crystal & space group & method & universal anisotropy index A^U \\
\hline
monoclinic Mg$_{2}$Cu$_{3}$P & Cm, monoclinic & ML-DFT-r2SCAN & 0.7 \\
tetragonal PdCu & P4/mmm, tetragonal & ML-DFT-r2SCAN & 4 \\
tetragonal Mg$_{2}$MnIr$_{5}$Zr$_{2}$ & P4/mbm, tetragonal & ML-DFT-r2SCAN & 0.4 \\
hexagonal Sc$_{3}$Al$_{2}$Te & P6$_{3}$/mmc, hexagonal & ML-DFT-r2SCAN & 0.5 \\
orthorhombic Y$_{5}$ScAg$_{4}$ & Pmmm, orthorhombic & ML-DFT-r2SCAN & 0.15 \\
cubic Li$_{2}$Al$_{5}$Sn$_{2}$C & F$\bar{4}$3m, cubic & ML-DFT-r2SCAN & 0.3 \\
BaLa2Ag4 & R3m & ML-DFT-r2SCAN & 0.5 \\
orthorhombic Er$_{6}$CoTe$_{2}$ & Amm2, orthorhombic & ML-r²SCAN+rVV10 & 0.3 \\
orthorhombic Nb$_{3}$Ag$_{5}$ & Cmmm, orthorhombic & ML-DFT-r2SCAN & 1.6 \\
Ti6MnZnCuO6 & Cmcm & ML-DFT-r2SCAN & 0.3 \\
NaCl-type chromium(II) telluride & - & ML-r²SCAN+rVV10 & 0.8 \\
Mg2GeTe4 & Fd-3m & ML-DFT-r2SCAN & 0.3 \\
trigonal SrNi$_{2}$Ag$_{3}$ & P3m1, trigonal & ML-DFT-r2SCAN & 0.4 \\
cubic Ba$_{2}$TcScO$_{6}$ & Fm$\bar{3}$m, cubic & ML-DFT-r2SCAN & 0.10 \\
tetragonal MgIrPt$_{6}$ & P4/mmm, tetragonal & ML-DFT-r2SCAN & 0.3 \\
monoclinic Ta$_{2}$SnSe$_{6}$ & C2/m, monoclinic & ML-r²SCAN+rVV10 & 4 \\
monoclinic ScHf$_{5}$N$_{4}$ & C2/m, monoclinic & ML-DFT-r2SCAN & 0.3 \\
tetragonal Ag$_{2}$RhAu$_{3}$Ga$_{4}$ & P$\bar{4}$m2, tetragonal & ML-DFT-r2SCAN & 1.4 \\
triclinic C$_{10}$H$_{14}$Cl$_{2}$NiN$_{2}$O$_{2}$ & P$\bar{1}$, triclinic & ML-r²SCAN+rVV10 & 4 \\
rhombohedral Sc$_{4}$Pt$_{2}$Zn & R$\bar{3}$m, rhombohedral & ML-DFT-r2SCAN & 0.7 \\
SiSrF6 & R-3 & ML-DFT-r2SCAN & 9 \\
monoclinic Y$_{6}$Pt$_{2}$S$_{3}$Se & C2/m, monoclinic & ML-r²SCAN+rVV10 & 0.7 \\
CaAuPO5 & P3121 & ML-DFT-r2SCAN & 2.7 \\
orthorhombic RuPdB & Fdd2, orthorhombic & ML-DFT-r2SCAN & 0.7 \\